The following values are all machine-learning estimates of the named functional's results, rather than calculations or measurements. Some random noise has been added.

Question: For a complex of one vacancy and one Te and two Se on adjoining lattice sites in Si (Fd-3m), what is the total association energy (energy released when the vacancy and all dopants come together, all species neutral) in ML-predicted HSE06? Answer: 7.7 eV.
System: the Ca_Si substitutional defect immediately neighbouring substitutional Ga on the Si site in Si (remark: all defects neutral); functional: ML-predicted HSE06; binding energy: 0.86 eV.
The dopant segregation energy for the amorphous Hf0.5Zr0.5O1.45N0.36/Si(001) interface with the O interstitial (remark: an idealized interface; a learned potential made the glass), according to ML-predicted r2SCAN, is about -1.83 eV.
For Ca(111) in contact with aluminium diboride-type ScB2(10-11) across an interface containing a sheet density of 5.6e14 N atoms per cm² (remark: not checked against measurements), ML-predicted r2SCAN gives the interfacial work of separation (both surfaces relaxed, impurity retained by the one that binds it more strongly) as 2.6 J/m2.
Note on the Co_i defect at the boundary between Si(001) and a film of BaSi (remark: an idealized interface): interface segregation energy with ML-predicted r2SCAN is -0.9 eV.
As for interstitial Cl added to a vacant site bordered by four Si in substitutional positions in germanium, the sequential binding energy (energy with which the preformed neutral cluster holds one further neutral interstitial) with ML-predicted HSE06 comes out at 2.6 eV.
The ML-predicted r2SCAN data give the segregation energy (final minus initial energy as the dopant leaves the semiconductor interior for the best interface site) for an interface between GdSi2 and Ge(001) containing one Na atom in an interstitial position (remark: an idealized interface) as about -1.3 eV.
If you need the segregation energy (minimum dopant energy over interface sites minus its energy within the semiconductor) for an interface between amorphous Hf2La2O7 and Si(001) containing the Te-on-Si substitution (remark: an idealized interface; a learned potential made the glass), ML-predicted r2SCAN gives -0.54 eV.
The minimum segregation energy (interface minus semiconductor interior, at the most favourable site) for the Ni interstitial at the interface that Ge(111) forms with Mo3Ge (A15) (remark: an idealized interface), according to ML-predicted r2SCAN, is -1.7 eV.
The relaxed work of adhesion that ML-predicted r2SCAN assigns to the Ag(001)/β-gallia-type Ga2O3(100) interface after the addition of Mn impurities at 4.3e14 cm⁻² (remark: not checked against measurements) is about 1.1 J/m2.
The defect-pair binding energy that ML-predicted HSE06 assigns to a complex of an interstitial W atom and the Cr_i defect at nearest-neighbour separation in polar orthorhombic HfO2 (remark: all defects neutral) is 1.2 eV.
The short answer is that the ML-predicted HSE06 pair dissociation energy (energy needed to split the neutral pair into isolated neutral defects) for a single Ta atom replacing Si with Be on the Si sublattice as its nearest neighbour in silicon is 1.7 eV.
We report the ML-predicted HSE06 trap binding energy (last interstitial only, all species neutral, positive if trapped) for the Pt_i defect attached to a dopant-vacancy complex of composition C4V in Si as 1.53 eV.
In the ML-predicted r2SCAN description of Mg(0001)/LaB6(111) (calcium hexaboride structure) with 10.9 atoms of N per square nanometre between film and substrate (remark: not checked against measurements), the relaxed separation energy per unit area is 1.87 J/m2.
Note on the In(101)/Mo2N(100) (anti-anatase structure) interface after the addition of 3.0 atoms/nm² of F (remark: not checked against measurements): relaxed work of separation with ML-predicted r2SCAN is 1.11 J/m².
The ML-predicted HSE06 stepwise interstitial binding energy for a cluster of two In substituted next to a vacancy in germanium after capturing an extra Au atom between lattice sites (remark: all defects neutral) is 4.0 eV.
